# ML estimates for possibly hypothetical materials (not calculations)

When Ti<sub>4</sub>Sb<sub>4</sub>AsP<sub>3</sub>O<sub>24</sub> (#5) is calculated with ML-r2SCAN meta-GGA, the hole eff. mass is 4 mₑ.